Predictions of a model fitted to DFT for real and hypothetical materials (not simulated directly):

When La4MgGa12 [Im-3m] is calculated with ML-r²SCAN, the solar absorptivity of the opaque material is 30.3 %.
When Mg3RuPd2Si3 [#189] is calculated with ML-r²SCAN, the solar absorptivity of the opaque material is 43.4 %.
When B7Sb6PPt2 [#63] is calculated with ML-r²SCAN, the solar absorptivity of the opaque material is 51.5 %.
When MgAu2Ga [#6] is calculated with ML-r²SCAN, the solar absorptivity of the opaque material is 25.3 %.
We ran ML-r²SCAN on ZnSn4S8 [#166] and found that its solar absorptivity of the opaque material is 70.2 %.
When LaZrMnNbHg [#123] is calculated with ML-r²SCAN, the solar absorptivity of the opaque material is 40.1 %.
When FeNi11Al4 [I4/mmm] is calculated with ML-r²SCAN, the solar absorptivity of the opaque material is 34.3 %.
When YNi3Al2 [I4mm] is calculated with ML-r²SCAN, the solar absorptivity of the opaque material is 37.6 %.
When Nd2TiZnN [#123] is calculated with ML-r²SCAN, the solar absorptivity of the opaque material is 47.0 %.
When Ba4La3In2Ge9 [#194] is calculated with ML-r²SCAN, the solar absorptivity of the opaque material is 51.2 %.
We ran ML-r²SCAN on VSiMo3Ir3 [#47] and found that its solar absorptivity of the opaque material is 37.2 %.
When Mg6Sc2CoRu4Se [#164] is calculated with ML-r²SCAN, the solar absorptivity of the opaque material is 43.0 %.
We ran ML-r²SCAN on SrY4Mg13PtRh [Pmm2] and found that its solar absorptivity of the opaque material is 31.6 %.
When Sr2InSi [P21/m] is calculated with ML-r²SCAN, the solar absorptivity of the opaque material is 58.4 %.
We ran ML-r²SCAN on Ti3ZnSi2 [#191] and found that its solar absorptivity of the opaque material is 45.8 %.
We ran ML-r²SCAN on Sc5Sn4P10Ru6 [#129] and found that its solar absorptivity of the opaque material is 47.2 %.
We ran ML-r²SCAN on Hf4BiGa [#124] and found that its solar absorptivity of the opaque material is 48.0 %.
When Sr2Au2Sc3 [#12] is calculated with ML-r²SCAN, the solar absorptivity of the opaque material is 44.2 %.
When Cu6Au3Si [#12] is calculated with ML-r²SCAN, the solar absorptivity of the opaque material is 25.6 %.
When MgNiRhAl [#216] is calculated with ML-r²SCAN, the solar absorptivity of the opaque material is 39.3 %.
When La5NiZn4 [#123] is calculated with ML-r²SCAN, the solar absorptivity of the opaque material is 38.2 %.
We ran ML-r²SCAN on TiNiGaAl [#216] and found that its solar absorptivity of the opaque material is 47.4 %.
When Ba6Sr3Ca3Ag8 [Amm2] is calculated with ML-r²SCAN, the solar absorptivity of the opaque material is 36.9 %.
When OCo2P2 [#139] is calculated with ML-r²SCAN, the solar absorptivity of the opaque material is 53.0 %.